# Values estimated by a neural network for materials that may not exist

According to ML-DFT (r2SCAN), LaPt2Sn2 (space group Cmcm) has a plasma frequency of 4.0 eV.
According to ML-DFT-PBEsol, the (112) surface of Hf6ZrSeO (space group P4/mnc) has a work function of 3.6 eV.
According to ML-r²SCAN with HSE06 band edges, Ba on the Sn site (BaSn) in monoclinic barium tin sulfide (BaSnS₂) (space group No. 14) (at the allowed chemical potentials that minimize its formation energy) (remark: further charges may be stable) has a formation energy with Fermi level in mid gap of 0.7 eV.
According to ML-r²SCAN with HSE06 band edges, YGa₆ on ZnO(0001̄) (remark: this method failed a lab check) has an electron barrier of 0.0 eV.
According to ML-HSE06 with spin-orbit coupling where it matters, averaged at 300 K, over all directions, Ca4P2O (space group I4/mmm) has a mean hole mass in HSE06 of 0.8 mₑ.
According to ML-r²SCAN+rVV10, BL CuTiP₂Se₆ (remark: this method failed a lab check) has a work of separation of 0.28 J/m².
At the ML-DFT (r2SCAN) level, the monoclinic CsCrP₂S₇(001) surface (space group No. 5) (from the bulk band edges) shows an ionization potential of 5.0 eV.
At the ML-DFT (r2SCAN) level, the (110) facet of orthorhombic zinc vanadium oxide (ZnV₂O₆) (space group No. 68) shows a surface energy of 0.4 J/m².
At the ML-RPBE level, the (0001) surface of Ti4Mn4N (space group R-3m) shows an adsorption energy of O by RPBE of -2.5 eV.
At the ML model of a dielectric-dependent hybrid+SOC level, the β-(In₀.₁₂₅Ga₀.₈₇₅)₂O₃–β-(Al₀.₆₂₅Ga₀.₃₇₅)₂O₃ heterointerface on a (010) β-Al₁.₂₅In₀.₂₅Ga₀.₅O₃ substrate (remark: this method failed a lab check) shows an electron barrier from the first layer into the second of 1.6 eV.
At the ML-r²SCAN with HSE06 band edges level, a Mg vacancy defect (VMg) in tetragonal magnesium zinc tin selenide (Mg₂ZnSnSe₄) (space group No. 121) (at the allowed chemical potentials that minimize its formation energy) (remark: further charges may be stable) shows a formation energy with Fermi level in mid gap of 0.3 eV.
According to ML-r²SCAN+rVV10, orthorhombic lanthanum barium oxide (La₃BaO) (space group No. 63) has a bulk modulus of 27 GPa.